# Neural-network predictions for possibly hypothetical materials

* body-centered tetragonal In(101) on top of orthorhombic Bi₂GeO₅(100): ML-r²SCAN+rVV10 (remark: this method failed a lab check) ideal work of separation 0.8 J/m²
* P-3m1 SrMg2Sb2(0001) on P-3m1 AgScSe2(10-10): ML-r²SCAN+rVV10 (remark: this method failed a lab check) ideal work of separation 0.8 J/m²